In BiCdITe2 (#12) the ML-estimated bandgap is 1.09 eV at room temperature.

In CdAgAs (#216) the ML-estimated bandgap is 0.05 eV at room temperature.

In La0.6Ca0.4Cu6 the ML-estimated bulk modulus B is 98 GPa at room temperature.